Estimated by a model fitted to DFT

RuAl (110)–Al2O3 (11−20) (corundum type) interface / ML-estimated r²SCAN+rVV10 (remark: this method failed a lab check: a work of adhesion's change between two substrates) / W_sep: 1.8 J m⁻²